Surrogate-model predictions

Compound  Method  Remark  Work of separation (WoS) [J/m2]
hexagonal MoTe2(0001) with a MgB2(10-10) overlayer  ML-r2SCAN+rVV10  this method failed a lab check: work of separation  0.94
Ba2SnO4(001) with a ZnSnP2(100) overlayer  ML-r2SCAN+rVV10  -  0.68
Fd-3m YIr2(111) on P63/m PrBr3(10-10)  ML-r2SCAN+rVV10  this method failed a lab check: work of separation  1.01
I4/m Ti5Se4(110) on Immm Na2PtO2(001)  ML-r2SCAN+rVV10  this method failed a lab check: work of separation  0.57
In(110) with a MgPd(100) overlayer  ML-r2SCAN+rVV10  -  2.55
ZrH2(101) with a Mo(110) overlayer  ML-r2SCAN+rVV10  -  3.43
P63/mmc Ti(10-10) on P63/mmc Be(10-11)  ML-r2SCAN+rVV10  -  3.79
Cu3Au(110) with a HfRu(110) overlayer  ML-r2SCAN+rVV10  -  3.74